Estimated by a model fitted to DFT

1. ScRh3(110)/strontium hydride (100) junction: estimated r²SCAN+rVV10 (remark: this method failed a lab check: work of separation) interfacial work of separation 2.15 J/m²
2. Pd5B2(201)/nickel arsenide (10-10) junction: estimated r²SCAN+rVV10 interfacial work of separation 2.24 J/m²
3. calcium(110)/zirconium ditelluride (0001) junction: estimated r²SCAN+rVV10 interfacial work of separation 1.41 J/m²
4. strontium titanate (110)/AlGaAs2(100) [zincblende (110)] junction: estimated r²SCAN+rVV10 interfacial work of separation 1.7 J/m²
5. MgAu(111)/TmTl(111) junction: estimated r²SCAN+rVV10 interfacial work of separation 2.24 J/m²
6. P63/mmc Ta4AlC3(0001) on I4/mmm NbGa3(001): estimated r²SCAN+rVV10 interfacial work of separation 4.5 J/m²
7. iron platinum (101)/beryllium oxide (0001)B junction: estimated r²SCAN+rVV10 (remark: this method failed a lab check: work of separation) interfacial work of separation 1.22 J/m²
8. palladium(111)–antifluorite-type sodium oxide (110) interface: estimated r²SCAN+rVV10 (remark: this method failed a lab check: a work of adhesion's change between two substrates) interfacial work of separation 1.24 J/m²
9. TiRe(110)/lanthanum tristannide (100) junction: estimated r²SCAN+rVV10 interfacial work of separation 3.24 J/m²
10. Pm-3m PrCd(111) on Fm-3m RbCl(110): estimated r²SCAN+rVV10 (remark: this method failed a lab check: work of separation) interfacial work of separation 0.48 J/m²
11. dirhodium phosphide (100)/Sc3InN(100) junction: estimated r²SCAN+rVV10 interfacial work of separation 4.2 J/m²
12. magnesium selenide (100)/beryllium telluride (100) junction: estimated r²SCAN+rVV10 interfacial work of separation 0.93 J/m²
13. cerium(001)–δ-MoN-type molybdenum mononitride (0001) interface: estimated r²SCAN+rVV10 (remark: this method has passed no lab check, and failed one on pairs that react) interfacial work of separation 4.18 J/m²
14. magnesium(10-10)/nickel carbide (01-12) junction: estimated r²SCAN+rVV10 interfacial work of separation 3.14 J/m²
15. I-42d AgGaSe2(101) on P42/nmc HgI2(001): estimated r²SCAN+rVV10 interfacial work of separation 0.2 J/m²
16. zirconium(0001)–Zr-terminated orthorhombic perovskite-type strontium zirconate (101) interface: estimated r²SCAN+rVV10 (remark: this method failed a lab check: a work of adhesion's change between two substrates) interfacial work of separation 2.02 J/m²
17. Ti2AlN(0001)/TiTc(111) junction: estimated r²SCAN+rVV10 interfacial work of separation 4.82 J/m²
18. Pd7Se4(110)/gadolinium niobate (110) junction: estimated r²SCAN+rVV10 (remark: this method failed a lab check: work of separation) interfacial work of separation 1.06 J/m²
19. LiPb(01-12)/monoclinic molybdenum dioxide (100) junction: estimated r²SCAN+rVV10 interfacial work of separation 1.49 J/m²
20. ThRh3(100)/zinc diselenide (100) junction: estimated r²SCAN+rVV10 (remark: this method failed a lab check: work of separation) interfacial work of separation 3.25 J/m²
21. dinickel silicide (101)/palladium monogermanide (101) junction: estimated r²SCAN+rVV10 interfacial work of separation 3.36 J/m²
22. platinum(100)/YNi2(111) junction: estimated r²SCAN+rVV10 interfacial work of separation 4.68 J/m²
23. strontium hydride chloride (001)/magnesium stannide (110) junction: estimated r²SCAN+rVV10 interfacial work of separation 0.19 J/m²
24. Pd3Sn(111)/gallium phosphate (10-10) junction: estimated r²SCAN+rVV10 (remark: this method failed a lab check: work of separation) interfacial work of separation 0.6 J/m²